Estimated by a model fitted to DFT

| Formula | Functional | Remark | Result |
|---|---|---|---|
| P4/mmm FePd(101) on Fd-3m LaRh2(110) | estimated r²SCAN+rVV10 | - | separation work 3.17 J m⁻² |
| rhombohedral Sb (0001) deposited on hexagonal Hf (0001) | estimated r²SCAN+rVV10 | - | separation work 1.91 J m⁻² |
| Fm-3m BaS(100) on Pnma SrIn2O4(001) | estimated r²SCAN+rVV10 | - | separation work 0.88 J m⁻² |
| hexagonal YB₂ (101̄1) deposited on tetragonal HfO₂ (001) | estimated r²SCAN+rVV10 | this method failed a lab check: work of separation | separation work 1.9 J m⁻² |
| cubic Nb₃Al₂C (100) deposited on cubic MgS (100) | estimated r²SCAN+rVV10 | this method failed a lab check: work of separation | separation work 1.27 J m⁻² |
| hexagonal WC (101̄1) deposited on bcc Na (111) | estimated r²SCAN+rVV10 | - | separation work 1.3 J m⁻² |
| tetragonal W₅Si₃ (100) deposited on C15 MgCu₂ (100) | estimated r²SCAN+rVV10 | - | separation work 3.35 J m⁻² |
| Mg (0001) on wolframite-type InTaO₄ (1̄11) | estimated r²SCAN+rVV10 | this method failed a lab check: a work of adhesion's change between two substrates | ideal work of separation (W_sep) 1.73 J m⁻² |